Estimates, from a fitted model

# ML-estimated fundamental gap [eV]; ML-estimated enthalpy of formation [eV/atom]; ML-estimated Debye temperature Θ_D [kelvins]; ML-estimated melting point T_m [K]; ML-estimated room-temperature thermal conductivity [W/m·K]
Na$_{2}$MnGe$_{2}$S$_{6}$ 2.44 -0.86 244 947 1.47
Zn0.82Mg0.18O 3.64 -2.04 446 2088 15.7
SbAsPbSe$_{4}$ 1.02 -0.28 170 819 0.55
Al$_{0.9}$Ga$_{0.1}$As$_{0.3}$Sb$_{0.7}$ 1.51 -0.35 313 1278 9.9
Ba$_{2}$Mn$_{0.34}$Mg$_{0.66}$Se$_{3}$ 2.54 -1.98 206 1543 0.92
CaZn$_{1.98}$Cd$_{0.02}$Sb$_{2}$ 0.26 -0.53 232 1216 2.31
K2Dy2Bi2Se9 1.06 -1.14 178 1145 0.75
Nd$_{2}$BiNiO$_{6}$ 1.60 -2.51 357 1765 1.59